Estimates, from a fitted model

# ML-estimated formation enthalpy [eV/atom]; ML-estimated mean atomic volume [Å³]
Cs4UO5: -2.46 23.4
K2USe4: -1.38 31.3
UV2O6: -2.99 11.89
PuCl4: -2.01 27.7
Pa2FeAu: -0.30 20.1
O6Sn2Th: -2.71 13.49
PaF5: -3.88 15.37
ThSn: -0.70 30.4
PuAl13: -0.16 17.80
PuSeO5: -1.99 15.14
Ga13Np: -0.18 18.45
UTeAs2O9: -1.87 15.08
N4U: -0.47 13.13
NpI4: -1.12 39.9
NaTh: 0.12 32.3
ThSe3: -1.52 26.8
PuSe2: -1.62 23.3
U5Si3: -0.38 20.7
H3Pu0.6Sb0.4: -0.27 11.88
Pa2Se3: -1.63 24.7
UAs2Se6: -0.53 26.5
Th0.8Ce0.2O2: -4.09 14.47
Th5In3: -0.38 30.5
U0.78Ti2.22O6: -3.39 11.85